These calculated values have been blurred a little, so none is exact.

Based on approximate r2SCAN (Ansatz, unrelaxed), the change in electron barrier height (ΔΦ<sub>B</sub>,n) for the a-Ti<sub>0.50</sub>(Si,Ge)0.50/Si<sub>0.5</sub>Ge<sub>0.5</sub> junction doped with B at Ge site 5 of atomic plane 1 (neighbouring atoms: 4 Ti and 2 Ge, wide sample 9) is estimated at 0.06 eV.
For a film of boron nitride (0001) (P6<sub>3</sub>/mmc) on strontium nitride bromide (10-14) (R-3m), the work of separation at the approximate r2SCAN+rVV10 level of theory is about 0.79 J m-2.
The approximate r2SCAN+rVV10 with HSE06 band edges functional places the valence band discontinuity ΔE<sub>v</sub> (positive if higher in HfNBr) for CF on HfNBr (remark: this method failed a lab check: barrier for holes) at about 2.0 eV.
Checked the approximate r2SCAN migration barrier for 3D percolation for interstitial Pt (Pt<sub>i</sub>) diffusion in InP (F-43m, zinc-blende, charge state 0) and got 0.8 eV.
The table lists the approximate r2SCAN+rVV10 with HSE06 band edges valence band discontinuity ΔE<sub>v</sub> (positive if higher in InGaZnO<sub>4</sub>) for R3m InGaZnO4(11-20) on R-3m Bi2Te3(0001) as -1.41 eV.
The approximate HSE06 value of the ΔE vs. main interface site (Ge site, atomic layer 1 of Ge) for substitutional Tl on the Ge site at the GaAs/Ge(001) interface (1.55×10¹⁴ cm⁻²) is -0.02 eV.
Going by approximate HSE06, the metastable (2−/3−) level's depth below the conduction band minimum for a sulfur divacancy in 2H-MoS<sub>2</sub> (P6<sub>3</sub>/mmc) (remark: v_S–v_S(-3) has its parts in two layers; v_S–v_S(-2) may not be converged) should be about 0.49 eV.
